| crystal | space group | theory | remark | result |
|---|---|---|---|---|
| Cs11BaYZr5As12 | P1 | ML-DFT-HSE06 | - | estimated band gap 1.46 eV |
| amorphous Ba0.5Ti0.5O0.91N0.39 on GaN | - | ML-r²SCAN with hybrid band edges | a learned potential made the glass; this method failed a lab check | CBO (Ba0.5Ti0.5O0.91N0.39 relative to GaN) 1.24 eV |
| YCu2 on SiGe(001) | - | ML-r²SCAN with HSE06 band edges | this method failed a lab check | barrier height ΦBn 0.33 eV |
| amorphous gallium-titanium-tellurium (10 at.% Ga, 5 at.% Ti and 85 at.% Te) | - | ML-r²SCAN with HSE06's shift | a learned potential made the glass; this method failed a lab check | estimated Tauc optical gap 0.62 eV |
| Y3AsO7 | C2221 | ML-DFT-r2SCAN | without LO-TO splitting | highest Γ-point phonon frequency 814 1/cm |
| RbNa3Fe12Bi4N4O4 | P21 | ML-r²SCAN+rVV10 | - | estimated band gap 0.00 eV |
| YSn2 | P6/mmm | ML-DFT-r2SCAN | - | estimated band gap 0.00 eV |
| SrSnO3(010) on a monoclinic HfO2(11-1) substrate | - | ML-r²SCAN+rVV10 with HSE06 band edges | - | valence band offset ΔEv (positive if lower in HfO2) -0.11 eV |